Rough figures, taken from calculations and perturbed at random.

The short answer is that the approximate hybrid DFT (HSE06) solute energy measured from the principal interface site (substitutional for In, third InP atomic plane) for Al- or In-site Fe at the In$_{0.5}$Al$_{0.5}$As-on-InP(001) interface (1.43×10¹⁴ atoms/cm²) is 0.0 eV.
Checked the approximate DFT (r2SCAN) (-/4-) CTL above the VBM for a vacancy–Si defect pair (V$_{\mathrm{Zr}}$–Si$_{\mathrm{Hf}}$) in HfZrO$_{4}$ (Pc, #7, ordered alloy) (remark: the host may rearrange around Si_Hf–v_Zr(-1); Si_Hf–v_Zr(-4) may not be converged; Si_Hf–v_Zr can rearrange into a lower defect) and got 0.8 eV.
Method: approximate r2SCAN+rVV10 with HSE06 band edges; property: VBO (LaAlO$_{3}$ − YAlO$_{3}$); structure: a rhombohedral LaAlO$_{3}$(11-20)/YAlO$_{3}$(001) heterostructure; value: 0.4 eV.
Based on approximate r2SCAN+rVV10 with HSE06 band edges, the VBO (ZrS$_{2}$ − MoSeTe) for 1L-MoSeTe/1L-ZrS$_{2}$ (remark: unreliable, as it has next to no gap; this method failed a lab check: barrier for holes) is estimated at -1.20 eV.
The approximate r2SCAN+rVV10 with HSE06 band edges data give the CBO (ScAl$_{3}$N$_{4}$ − Ba$_{3}$V$_{2}$O$_{8}$) for a ScAl$_{3}$N$_{4}$(010) [wurtzite (11-20)]/Ba$_{3}$V$_{2}$O$_{8}$(0001) heterostructure as about 1.04 eV.
Method: approximate DFT (r2SCAN); property: migration barrier ΔE$_{m}$ in all three dimensions (upper limit); structure: interstitial Br (Br$_{\mathrm{i}}$) diffusion in rhombohedral LiTaO$_{3}$ (R3c, #161, charge state +1); value: about 1.3 eV.
Here the change in electron Schottky barrier height for C in a void of the film (site 2, with 1 Ti as neighbours) at a contact of amorphous Ti0.50Si0.50 on Si, sample 4 is given by approximate r2SCAN (VASP, relaxed, k points: 4) as 0.16 eV.
For the pairing energy (positive means attraction) for E$_{F}$ = E$_{v}$ + E$_{g}$/2 of a Cl–Cl defect pair (Cl$_{\mathrm{O}}$–Cl$_{\mathrm{O}}$) in ZnO, approximate hybrid DFT (HSE06) yields about -0.25 eV.
What does approximate r2SCAN+rVV10 give for the W$_{ad}$ (unrelaxed) of single-layer ZrSe$_{2}$ on a WSi$_{2}$(110) electrode? 1.19 J m⁻².
In the case of Si migration by the vacancy mechanism in BN (F-43m, zinc-blende, on B's site, paired with a vacancy of B, charge -2), the highest transition-state energy among solute hops from approximate hybrid DFT (HSE06) is 1.06 eV.
